Surrogate-model predictions

θ-alumina, migration of the Mg interstitial, net charge 0 by estimated DFT-r2SCAN -> migration barrier 0.59 eV
Y3Al5O12 (space group Ia-3d), Ni migration by the interstitial mechanism, garnet, charge +3 by surrogate DFT-r2SCAN -> migration barrier 0.94 eV
hexagonal lanthanum oxide, migration of the Sr interstitial, doubly positive by ML-estimated DFT-r2SCAN -> migration barrier 1.51 eV
zinc-blende boron arsenide, migration of the Pd interstitial, doubly positive by ML-estimated DFT-r2SCAN -> migration barrier 1.56 eV
β-silicon nitride, migration of the As interstitial, triply positive by estimated DFT-r2SCAN -> migration barrier 0.28 eV
tetragonal strontium titanate, O-vacancy-assisted migration of O-site F, singly positive by ML-predicted DFT-r2SCAN -> migration barrier 1.66 eV
TiC (space group Fm-3m), Zn migration by the vacancy mechanism, rock-salt, on Ti's site, paired with a vacancy of Ti by estimated DFT-r2SCAN -> migration barrier 4.91 eV
zinc-blende gallium arsenide, Ga-vacancy-assisted migration of Ga-site Fe, net charge -4 by ML-DFT-r2SCAN -> migration barrier 1.99 eV
zinc-blende cadmium telluride, migration of the C interstitial, net charge 0 by ML-estimated DFT-r2SCAN -> migration barrier 0.72 eV
MoS2 (space group P63/mmc), Re migration by the interstitial mechanism, bulk 2H, charge +1 by ML-DFT-HSE06 -> migration barrier 1.34 eV
cuprite cuprous oxide, migration of the Bi interstitial, net charge +5 by ML-estimated DFT-r2SCAN -> migration barrier 1.39 eV
diamond-cubic silicon, Si-vacancy-assisted migration of Si-site B, singly positive by surrogate DFT-r2SCAN -> migration barrier 2.2 eV
LaAlO3 (space group R-3c), Si migration by the interstitial mechanism, rhombohedral, charge 0 by ML-predicted DFT-r2SCAN -> migration barrier 1.32 eV
zinc-blende boron nitride, migration of the Ru interstitial, net charge 0 by ML-DFT-r2SCAN -> migration barrier 2.13 eV
NiSi (space group Pnma), W migration by the vacancy mechanism, orthorhombic, on Si's site, paired with a vacancy of Si by ML-estimated DFT-r2SCAN -> migration barrier 1.87 eV
bcc niobium, Nb-vacancy-assisted migration of Nb-site Mg by estimated DFT-r2SCAN -> migration barrier 0.86 eV
wurtzite zinc oxide, migration of the P interstitial, singly positive by ML-predicted DFT-HSE06 -> migration barrier 1.43 eV
TiO2 (space group I41/amd), Ni migration by the interstitial mechanism, anatase, charge +4 by estimated DFT-r2SCAN -> migration barrier 1.09 eV
4H-silicon carbide, C-vacancy-assisted migration of C-site Bi, doubly positive by surrogate DFT-r2SCAN -> migration barrier 6.28 eV
zinc-blende aluminum arsenide, migration of the vanadium interstitial, doubly positive by ML-estimated DFT-r2SCAN -> migration barrier 1.66 eV
fluorite-type cobalt disilicide, Si-vacancy-assisted migration of Si-site Zn by surrogate DFT-r2SCAN -> migration barrier 1.81 eV
bixbyite indium oxide, migration of the Ni interstitial, singly positive by ML-predicted DFT-r2SCAN -> migration barrier 0.61 eV
GeO2 (space group P3121), Te migration by the interstitial mechanism, α-quartz, charge +2 by estimated DFT-HSE06 -> migration barrier 0.92 eV
rock-salt magnesium oxide, Mg-vacancy-assisted migration of Mg-site Na, triply negative by estimated DFT-HSE06 -> migration barrier 2.01 eV